MoSi [Pnma, No. 62] / ML-r2SCAN meta-GGA / Young's modulus 319 GPa
Ti4AlBe3N7 [P3m1, No. 156] / ML-r2SCAN meta-GGA / Young's modulus 431 GPa